Ag2CaLi3 (No. 12), (101) surface by ML-r²SCAN => vacuum work function 2.93 eV
hexagonal Na3Sb (0001) with a monoclinic NbAs2 (20-1) overlayer by ML-r2SCAN+rVV10 with HSE06 band edges (remark: this method failed a lab check) => n-SBH 0.43 eV
Ni3O (No. 194) by ML-r²SCAN => B0 192 GPa
LaAg4Zr8 (I4/mmm) by ML-r²SCAN => enthalpy of formation -0.04 eV/atom